Surrogate-model predictions

Calculations on L12 CuAu₃(110) covered by cubic Pd₃Sn(111) with surrogate r2SCAN+rVV10 yield an interfacial work of separation of 2.44 J m-2. With surrogate r2SCAN+rVV10, we obtain for cubic LiCl(100) covered by δ-Ni₂Si(100) (remark: this method failed a lab check: work of separation) an interfacial work of separation of 0.88 J m-2. Calculations on Pbcn Mo2C(010) on I4/mcm Nb5Si3(110) with surrogate r2SCAN+rVV10 yield an interfacial work of separation of 5.42 J m-2. With surrogate r2SCAN+rVV10, we obtain for C49 ZrSi₂(021) covered by hexagonal NbAu₂(11-20) an interfacial work of separation of 3.28 J m-2.